crystal  method  remark  ΔEf [eV per atom]
amorphous yttrium-silicon-boron (4 at.% Y, 69 at.% Si and 27 at.% B)  ML-DFT-r2SCAN  a learned potential made the glass  0.2